compound	symmetry	theory	result
Ga4Ge6Pt2Rh3	Pnnm, orthorhombic	an ML model of the bands' velocities (r2SCAN, with PBEsol's spin-orbit correction)	Drude plasma frequency calculated with r2SCAN 3.46 eV
ZnFe3Co8Ni4	Cmcm	ML-r²SCAN	plasma frequency 5.87 eV
SrTc2Ge	R-3m, rhombohedral	ML-r²SCAN	plasma frequency 3.67 eV
La2AuZn7	P-4m2, tetragonal	ML-r²SCAN	plasma frequency 4.45 eV
YIn6Ga2Ag3Ge3	P4/mmm	ML-r²SCAN	plasma frequency 5.31 eV
ZrPd2	Cmcm, orthorhombic	ML-r²SCAN	plasma frequency 4.03 eV
YRh2Ge3	Cmcm, orthorhombic	ML-r²SCAN	plasma frequency 3.64 eV
BaPb	Cmcm, orthorhombic	ML-r²SCAN	plasma frequency 1.90 eV
MoRe2B	Cmcm, orthorhombic	ML-r²SCAN	plasma frequency 4.52 eV
HfPd6Au2	P4_2/mnm, tetragonal	ML-r²SCAN	plasma frequency 4.08 eV
SrMgIrZn2	C2, monoclinic	ML-r²SCAN	plasma frequency 3.84 eV
Hg·NH3	Aem2, orthorhombic	ML-r2SCAN+rVV10	plasma frequency 2.35 eV
Ge2Co3In	R-3m, rhombohedral	ML-r²SCAN	plasma frequency 3.03 eV
Mg7Pd2Zn	P4/mbm, tetragonal	ML-r²SCAN	plasma frequency 5.68 eV
Ba8Rh3Zr2	C2/m, monoclinic	ML-r²SCAN	plasma frequency 1.59 eV
Ti2MnCu	P4/mmm, tetragonal	ML-r²SCAN	plasma frequency 4.28 eV
SrCaVGa	Amm2	ML-r²SCAN	plasma frequency 1.84 eV
Sc2Al10In5Ga3Pd4	R-3, rhombohedral	ML-r²SCAN	plasma frequency 3.77 eV
Ba6Sr12Ca5PtAu3	P2_12_12_1, orthorhombic	ML-r²SCAN	plasma frequency 1.30 eV
Y3SnSb2	P4/nmm	ML-r2SCAN+rVV10	plasma frequency 3.27 eV
Tl4Sn2Bi	R-3m, rhombohedral	ML-r²SCAN	plasma frequency 6.20 eV
MgCu3	Pmmn, orthorhombic	ML-r²SCAN	plasma frequency 7.95 eV
Si5AsTe4	I4	ML-r2SCAN+rVV10	plasma frequency 4.30 eV
MnRhIr4	C2/m	ML-r²SCAN	plasma frequency 4.22 eV